Machine-learning estimates, not calculations

{"formula": "w-AlN", "case": "vacancy on the Al site paired with a Na interstitial", "xc": "ML-estimated HSE06", "pair binding energy for a Fermi level at the valence band's top [eV]": 0.34}
{"formula": "alpha-SnO", "sg": "P4/nmm", "case": "1NN complex of substitutional K on the Sn site with La substituting for Sn", "xc": "ML-HSE06", "charge-conserving binding energy for K_Sn(-1) + La_Sn(-1) → K_Sn–La_Sn(-2) [eV]": -0.11}
{"formula": "zinc-blende SiGe", "case": "1NN complex of the La_Ge substitutional defect with P on the Ge sublattice, an ordered alloy", "xc": "ML-predicted HSE06", "binding energy for La_Ge(+1) + P_Ge(+1) → La_Ge–P_Ge(+2) [eV]": 0.24}
{"formula": "α-quartz SiO2", "case": "K_i interstitial beside Ba in place of one Si atom", "xc": "ML-HSE06", "energy lowering upon pairing, Ba_Si(0) + K_i(+1) → Ba_Si–K_i(+1) [eV]": 1.49}
{"formula": "wurtzite GaN", "case": "nearest-neighbor pair of substitutional Zn on the Ga sublattice and Y substituting for Ga", "xc": "surrogate HSE06", "complex binding energy for total charge 0 [eV]": 0.12}
{"formula": "HfZrO4", "sg": "Pc", "case": "Te on O's site next to a vacancy of O, an ordered alloy", "xc": "ML-estimated HSE06", "complex binding energy for total charge -2 [eV]": 1.18}
{"formula": "monoclinic HfO2", "case": "P on Hf's site next to interstitial O", "xc": "ML-HSE06", "binding energy at E_F = the host's own trapped hole's level [eV]": 0.31}
{"formula": "monoclinic ZrO2", "case": "Si_Zr substitutional defect and Cd at a site normally held by Zr side by side", "xc": "surrogate HSE06", "binding energy of the -1 complex [eV]": 0.8}